Estimated by a model fitted to DFT

Calculations on a film of TiC(100) on ZnSb(001) with ML-estimated r²SCAN+rVV10 (remark: this method failed a lab check: work of separation) yield a work of separation W_sep of 1 J/m2. Calculations on a film of Cu₂CdGeSe₄(001) on GaAs(100) with ML-estimated r²SCAN+rVV10 yield a work of separation W_sep of 1.2 J/m2. With ML-estimated r²SCAN+rVV10, we obtain for a film of Nb(100) on Ta₃Al₂C(100) a work of separation W_sep of 4.9 J/m2. Calculations on a film of Ti₃AlC₂(0001) on LaZn(110) with ML-estimated r²SCAN+rVV10 yield a work of separation W_sep of 2.8 J/m2. With ML-estimated r²SCAN+rVV10, we obtain for a film of Nb₃Pt(110) on PbS(110) (remark: this method failed a lab check: work of separation) a work of separation W_sep of 2.6 J/m2. Calculations on Li₂O(110) covered by Pt₃Sn(111) with ML-estimated r²SCAN+rVV10 (remark: this method failed a lab check: a work of adhesion's change between two substrates) yield a work of separation W_sep of 1.2 J/m2. With ML-estimated r²SCAN+rVV10, we obtain for a film of Sn(101) on Nd₂O₂S(0001) (remark: this method failed a lab check: work of separation) a work of separation W_sep of 0.6 J/m2. Calculations on a film of V₂C(110) on Sr₂SnS₄(100) with ML-estimated r²SCAN+rVV10 (remark: this method failed a lab check: work of separation) yield a work of separation W_sep of 2.5 J/m2. Calculations on Pm-3m K3OI(110) on P4/mmm TlAlF4(001) with ML-estimated r²SCAN+rVV10 yield a work of separation W_sep of 0.6 J/m2. With ML-estimated r²SCAN+rVV10, we obtain for Pm-3m ScF3(110) on R-3m KYS2(10-14) a work of separation W_sep of 0.6 J/m2. With ML-estimated r²SCAN+rVV10, we obtain for a film of GdSb(100) on NdGa₂(101̄1) a work of separation W_sep of 1.5 J/m2. Calculations on a film of TaO₂(100) on AlAsO₄(0001) with ML-estimated r²SCAN+rVV10 (remark: this method failed a lab check: work of separation) yield a work of separation W_sep of 1.6 J/m2. With ML-estimated r²SCAN+rVV10, we obtain for P6/mmm BaAg5(10-10) on I-42d MgGeP2(001) (remark: this method failed a lab check: work of separation) a work of separation W_sep of 1.7 J/m2. Calculations on P4/mbm Nb3Si2(110) on P-3m1 Ta2C(0001) with ML-estimated r²SCAN+rVV10 yield a work of separation W_sep of 4.9 J/m2. With ML-estimated r²SCAN+rVV10, we obtain for Pbam Y4C5(010) on I-42d CuGaS2(110) (remark: this method failed a lab check: work of separation) a work of separation W_sep of 1.8 J/m2. With ML-estimated r²SCAN+rVV10, we obtain for a film of TaO₂(110) on monoclinic MoO₂(010) a work of separation W_sep of 1.5 J/m2.